To the reader: each result here is what a machine-learned model estimates the named functional would give, not a calculation or measurement. Some random noise has been added.

Within the ML-estimated HSE06 approximation, the binding energy (positive if they attract) (between neutral defects) for the (As_{Zn}–Cr_{In}) defect complex in ZnGaInO4 (P2/m, No. 10, alloy in an ordered configuration) takes the value about 0.5 eV.
Our ML-estimated HSE06 estimate of the binding energy (energy cost of separating the pair) for neutral pair from neutral constituents for Li incorporated on the Zn sublattice paired with a vanadium interstitial defect in B4 ZnO is 4.7 eV.
Turning to Br substituting for O next to H substituting for O (Br_{O}–H_{O}) in cuprite Cu2O, the ML-estimated HSE06 association energy (positive = bound) for neutral defects amounts to 1.5 eV.
Based on ML-estimated HSE06, the binding energy (neutral defects, positive means attraction) for a vacancy–Zr defect pair (V_Ti–Zr_Ti) in rutile titanium(IV) oxide is estimated at 0.20 eV.
The ML-estimated HSE06 data give the Eb (neutral pair from neutral constituents, energy released on pairing) for a Nb–Mo defect pair (Nb_i–Mo_i) in Cu2O (Pn-3m, no. 224) as about 1.9 eV.
For the binding energy (positive if they attract) (between neutral defects) of a bromine-on-oxygen substitution next to the nickel interstitial in MgO (magnesium oxide), ML-estimated HSE06 yields 0.41 eV.
Going by ML-estimated HSE06, the Eb for neutral pair from neutral constituents (energy cost of separating the pair) for a W–F defect pair (W_Ga–F_i) in monoclinic Ga2O3 should be about 3.0 eV.
Density functional theory with ML-estimated HSE06 puts the binding energy (positive if they attract) (between neutral defects) for a nearest-neighbor Auᵢ–W_Ga pair in GaSb at 1.1 eV.
ML-estimated HSE06 binding energy for neutral defects (positive if bound) for Bi on O's site next to interstitial Zr in cubic Sc2O3 (Ia-3): 3.8 eV.
This section concerns a pair made of S at an interstitial site and Sc at an interstitial site in cubic diamond (C), whose binding energy (positive if they attract) (between neutral defects) in ML-estimated HSE06 is 5.4 eV.
With ML-estimated HSE06, the pairing energy (energy released on pairing) for neutral pair from neutral constituents for the vacancy-sodium pair (VO–NaGa) in beta-Ga2O3 is 4.8 eV.
According to ML-estimated HSE06, the association energy (positive = bound) for neutral pair from neutral constituents for the Ru-P pair (Ru_i–P_O) in A-La2O3 equals 3.35 eV.
Entry for Sb on In's site next to vanadium on Ga's site in InGaZnO4 (P2/m, an ordered alloy): ML-estimated HSE06 pairing energy for neutral defects (isolated defects minus complex) = about 0.03 eV.
In the ML-estimated HSE06 description of a Hf interstitial defect neighboring a Ta interstitial defect (Hf_{i}–Ta_{i}) in ZrSiO4 (I4_1/amd, tetragonal), the pairing energy (positive = bound) for neutral pair from neutral constituents is 0.6 eV.
Evaluating the association energy (isolated defects minus complex) for neutral pair from neutral constituents for the silicon–chlorine complex (Si_N–Cl_i) in GaN with ML-estimated HSE06 gives about 2.72 eV.
The pair binding strength (energy by which the neutral pair lies below its separate neutral constituents) that ML-estimated HSE06 assigns to the 1NN complex of the B_Mo substitutional defect with an added O atom on top of the layer in ML molybdenum disulfide is 1.35 eV.
Here the binding energy of the complex (neutral defects, positive = bound) for the Cr-Fe pair (Cr_C–Fe_i) in cubic diamond (carbon) is given by ML-estimated HSE06 as 5.2 eV.
